Values estimated by a neural network for possibly hypothetical materials (not first-principles results)

Calculations on YMnCuSi2 (space group I-4m2) with ML-r²SCAN yield an Im ε$_{inter}$ at ħω = 2 eV of 16.8. With ML-r²SCAN, we obtain for monoclinic Au1 Cu1 P2 (space group P2/m) an Im ε$_{inter}$ at ħω = 2 eV of 12.9. With ML-r²SCAN, we obtain for S2Mg5Zn5 (space group Pmmm) an Im ε$_{inter}$ at ħω = 2 eV of 17.6. With ML-r²SCAN, we obtain for hexagonal Ag1 Ga1 La1 (space group P6$_{3}$mc) an Im ε$_{inter}$ at ħω = 2 eV of 20.0. With ML-r²SCAN, we obtain for HgRhSi3 (space group I4mm) an Im ε$_{inter}$ at ħω = 2 eV of 18.6. With ML-r²SCAN, we obtain for orthorhombic Al4 Cu3 Ga3 Pd4 Pt4 (space group Amm2) an Im ε$_{inter}$ at ħω = 2 eV of 15.2. With ML-r²SCAN, we obtain for Zr2CuIn (space group P4/mmm) an Im ε$_{inter}$ at ħω = 2 eV of 15.5. Calculations on rhombohedral Ba1 Ge3 P4 Y8 (space group R$\bar{3}$m) with ML-r²SCAN+rVV10 yield an Im ε$_{inter}$ at ħω = 2 eV of 10.0. With ML-r²SCAN, we obtain for orthorhombic Pd5 Y6 Zr1 (space group Immm) an Im ε$_{inter}$ at ħω = 2 eV of 10.4. With ML-r²SCAN, we obtain for hexagonal Cu1 Rh2 Ti3 Zn3 (space group P$\bar{6}$2m) an Im ε$_{inter}$ at ħω = 2 eV of 26.5. Calculations on HoMgAlZn2In3 (space group R-3m) with ML-r²SCAN yield an Im ε$_{inter}$ at ħω = 2 eV of 31.9. With ML-r²SCAN+rVV10, we obtain for rhombohedral La8 Rb3 Se4 Si1 (space group R$\bar{3}$m) an Im ε$_{inter}$ at ħω = 2 eV of 5.84. Calculations on Sr2PtPd2 (space group Immm) with ML-r²SCAN yield an Im ε$_{inter}$ at ħω = 2 eV of 12.2. Calculations on CuMo15 (space group Cmmm) with ML-r²SCAN yield an Im ε$_{inter}$ at ħω = 2 eV of 31.7. Calculations on tetragonal In1 Pd1 Si2 Sr1 (space group I4mm) with ML-r²SCAN yield an Im ε$_{inter}$ at ħω = 2 eV of 11.6. Calculations on orthorhombic Ag1 B1 Ti3 (space group Cmcm) with ML-r²SCAN yield an Im ε$_{inter}$ at ħω = 2 eV of 19.6. Calculations on tetragonal As2 Ti2 Y1 (space group P4/mbm) with ML-r²SCAN yield an Im ε$_{inter}$ at ħω = 2 eV of 16.7. Calculations on tetragonal Ag9 Al1 Zn2 (space group P4/mmm) with ML-r²SCAN yield an Im ε$_{inter}$ at ħω = 2 eV of 4.91. With ML-r²SCAN, we obtain for trigonal Al3 Ca1 Ge2 Sc1 (space group P$\bar{3}$m1) an Im ε$_{inter}$ at ħω = 2 eV of 22.7. Calculations on NbAu3 (space group C2/c) with ML-r²SCAN yield an Im ε$_{inter}$ at ħω = 2 eV of 21.6. With ML-r²SCAN, we obtain for tetragonal Co2 Zn1 Zr3 (space group P4/mmm) an Im ε$_{inter}$ at ħω = 2 eV of 21.0. Calculations on cubic C1 In2 Ti6 (space group Fm$\bar{3}$m) with ML-r²SCAN yield an Im ε$_{inter}$ at ħω = 2 eV of 19.6. Calculations on Ca2MgPd3Mn4 (space group P-4m2) with ML-r²SCAN yield an Im ε$_{inter}$ at ħω = 2 eV of 12.4. With ML-r²SCAN, we obtain for orthorhombic Al1 Pd5 Sn3 (space group Cmcm) an Im ε$_{inter}$ at ħω = 2 eV of 16.5.